Pd(111) on Al2O3(01−12) (corundum structure) by ML-r2SCAN+rVV10 (remark: this method failed a lab check) -> W_sep 1.39 J m-2
CuZn(110)/SnO2(110) by ML-r2SCAN+rVV10 (remark: this method failed a lab check) -> W_sep 1.53 J m-2
Li(110)/MgCO3(10−14) by ML-r2SCAN+rVV10 (remark: this method failed a lab check) -> W_sep 0.64 J m-2
Nb(110) on Nb2C(0001) (anti-CdI2 structure) by ML-r2SCAN+rVV10 (remark: this method failed a lab check) -> W_sep 5.06 J m-2
V(110)/NaF(110) by ML-r2SCAN+rVV10 (remark: this method failed a lab check) -> W_sep 1.00 J m-2
Na(110)/MgB-ended MgB2(10−14) by ML-r2SCAN+rVV10 (remark: this method failed a lab check) -> W_sep 1.05 J m-2
Fe(110)/Al-ended AlB2(0001) by ML-r2SCAN+rVV10 (remark: this method failed a lab check) -> W_sep 3.97 J m-2
K(110)/Nb2C(01−11) by ML-r2SCAN+rVV10 (remark: this method failed a lab check) -> W_sep 0.87 J m-2
Pd(001)/B-ended NbB2(0001) by ML-r2SCAN+rVV10 (remark: this method failed a lab check) -> W_sep 4.29 J m-2
Pt(111)/LiGaO2(010) by ML-r2SCAN+rVV10 (remark: this method failed a lab check) -> W_sep 1.46 J m-2
Mo(110)/W2C(111) by ML-r2SCAN+rVV10 (remark: this method failed a lab check) -> W_sep 4.49 J m-2
Sc(0001)/TiAl-ended Ti3AlC(001) by ML-r2SCAN+rVV10 (remark: this method failed a lab check) -> W_sep 2.76 J m-2
Ca(111)/LaInO3(100) by ML-r2SCAN+rVV10 (remark: this method failed a lab check) -> W_sep 2.39 J m-2
Ir(001) on V-ended V3Si(111) (A15 structure) by ML-r2SCAN+rVV10 (remark: this method failed a lab check) -> W_sep 5.78 J m-2
CuZn(110)/Si-ended V3Si(111) by ML-r2SCAN+rVV10 (remark: this method failed a lab check) -> W_sep 3.15 J m-2
Sn(100)/Nb2C(01−12) by ML-r2SCAN+rVV10 (remark: this method failed a lab check) -> W_sep 2.75 J m-2
CuPd(110)/VSi-ended V3Si(001) by ML-r2SCAN+rVV10 (remark: this method failed a lab check) -> W_sep 4.12 J m-2
TiN(001)/Sc2Si2O7(110) by ML-r2SCAN+rVV10 (remark: this method failed a lab check) -> W_sep 0.98 J m-2
Os(0001)/Y-ended YB2(0001) by ML-r2SCAN+rVV10 (remark: this method failed a lab check) -> W_sep 4.09 J m-2
Ni(001)/NiGe(011) by ML-r2SCAN+rVV10 (remark: this method failed a lab check) -> W_sep 3.33 J m-2
Ce(001)/HfC(110) by ML-r2SCAN+rVV10 (remark: this method failed a lab check) -> W_sep 4.18 J m-2
Al(001)/Na2O(110) by ML-r2SCAN+rVV10 (remark: this method failed a lab check) -> W_sep 1.43 J m-2
Ag(001)/CaWO4(112) by ML-r2SCAN+rVV10 (remark: this method failed a lab check) -> W_sep 0.55 J m-2
Pb(001)/La2SiO5(100) by ML-r2SCAN+rVV10 (remark: this method failed a lab check) -> W_sep 0.53 J m-2
Pb(001)/anatase-type TiO2(101) by ML-r2SCAN+rVV10 (remark: this method failed a lab check) -> W_sep 0.43 J m-2
Zn(0001)/Ni2B(101) by ML-r2SCAN+rVV10 (remark: this method failed a lab check) -> W_sep 2.95 J m-2
Au(111) on KBr(110) (rock salt structure) by ML-r2SCAN+rVV10 (remark: this method failed a lab check) -> W_sep 0.44 J m-2
Pb(001) on MgTiO3(10−14) (ilmenite structure) by ML-r2SCAN+rVV10 (remark: this method failed a lab check) -> W_sep 0.40 J m-2
Au(111)/ThO2(110) by ML-r2SCAN+rVV10 (remark: this method failed a lab check) -> W_sep 0.81 J m-2
Cr(110)/WSi2(110) by ML-r2SCAN+rVV10 (remark: this method failed a lab check) -> W_sep 4.52 J m-2
In(101)/Sn-ended CaSnO3(010) by ML-r2SCAN+rVV10 (remark: this method failed a lab check) -> W_sep 1.15 J m-2
TiAl(101)/TiSi(110) by ML-r2SCAN+rVV10 (remark: this method failed a lab check) -> W_sep 3.00 J m-2